Estimates, from a fitted model

Columns: ML-estimated elastic stiffness constant C12 [GPa]; ML-estimated linear thermal expansion coefficient [10⁻⁶/K]; ML-estimated formation energy [eV per atom]; ML-estimated Debye temperature [K]
HoSeF | 48.2 10.5 -3.1 274
TiC0.7735Si0.1365 | 104 9.4 -0.9 824
GdSc3 | 34.5 10.2 -0.14 267
Ti2Al3 | 65 12.2 -0.43 580
HoNi2CSe2 | 62 11.4 -0.69 275
HfBe2O4 | 126 6.9 -3.4 630
BaHF3 | 31.6 23.4 -3.3 254
Mg6AlAu2 | 45.5 19.5 -0.36 284
Pt0.01Hf0.99C0.94 | 106 7.3 -1.1 564
CsMgF3 | 26.9 25.9 -3.6 324
Kr0.9O0.1 | 5.3 44.6 -0.45 91.8
Fe0.69Pt3.31 | 215 10.0 -0.14 259
YInP2 | 46.6 8.6 -1.0 312
NaBi4F13 | 34.5 21.5 -2.5 248
LuAsSe4 | 16.0 12.7 -0.8 191
AlFe2.99V0.01 | 133 11.9 -0.19 452
Sr(HO)2 | 29.1 14.1 -2.0 337
MgSi2 | 52 10.0 -0.03 462
VONi | 124 12.0 -1.4 470
ordered K0.5Cs0.5Cl | 7.9 40.4 -2.3 176
F | 3.57 44.1 -0.22 157
Nb0.8Co6.32W0.704Mo0.176 | 160 10.1 -0.05 453
ZrInCl | 50.0 15.4 -1.2 269
Ta0.47Fe0.53 | 135 8.3 -0.15 357
Co1.65Fe1.35O4 | 157 9.5 -1.6 524
Cu0.93Au0.07 | 123 15.9 -0.02 321
V0.3Nb0.7 [Im-3m] | 124 8.0 -0.02 289
ZnBrF | 29.5 19.6 -1.9 224
Fe0.9241Cu0.0189O | 125 13.2 -1.5 458
TlAgPbI3Cl | 13.5 26.9 -0.64 108
Ir6O16Si7 | 116 6.6 -2.0 370
Al0.9492Cu0.1745Fe0.6981Ti0.1782 | 80 13.2 -0.35 532